ML-r²SCAN predicts that H3 La1 O3 (P63/m, no. 176) has a m_h of 1.3 m_e.
ML-r²SCAN predicts that Hf1 O8 Sr1 W1 Zr1 (Cmmm, no. 65) has a m_h of 2.1 m_e.
ML-r2SCAN+U predicts that Cs2 Hg1 O12 Pu3 (P-1, no. 2) has a m_h of 9 m_e.
ML-r2SCAN+rVV10 predicts that Cu1 Ge1 Sc1 Te3 (Pnma, no. 62) has a m_h of 0.5 m_e.
ML-r²SCAN gives Cl1 N3 Pr6 S4 (Pnma, no. 62) a m_h of 2.6 m_e.
ML-r2SCAN+rVV10 predicts that Cl6 Dy1 Li2 Na1 (P21/c, no. 14) has a m_h of 5 m_e.
ML-r2SCAN+U gives Ca6 O14 W3 Zn1 (P1, no. 1) a m_h of 9 m_e.
ML-r²SCAN predicts that Ga1 H1 K1 N1 (P3m1, no. 156) has a m_h of 1.5 m_e.
ML-HSE06 with spin-orbit coupling where it matters, averaged at 300 K, over all directions predicts that Ag1 Ga1 Se2 (I-42d, no. 122) has an average hole effective mass (HSE06) of 0.6 m_e.
ML-r2SCAN+rVV10 predicts that KYZnBr6 (P-31c) has a m_h of 6 m_e.
ML-r2SCAN+rVV10 predicts that In3LaO4Br4 (I4/mmm) has a m_h of 1.8 m_e.
ML-r2SCAN+U+rVV10 predicts that Cl31 Li1 Pu3 Te3 V1 (P21/m, no. 11) has a m_h of 12 m_e.
ML-r2SCAN+rVV10 gives Na16 O5 P14 (P-1, no. 2) a m_h of 4 m_e.
ML-r2SCAN+U predicts that B2 Ba2 Fe2 Mg1 P4 S18 (P-1, no. 2) has a m_h of 13 m_e.
ML-r²SCAN gives monoclinic fergusonite-type HoNbO4 a m_h of 2.1 m_e.
ML-r²SCAN gives Mg2 O8 Sn3 (C2/m, no. 12) a m_h of 4 m_e.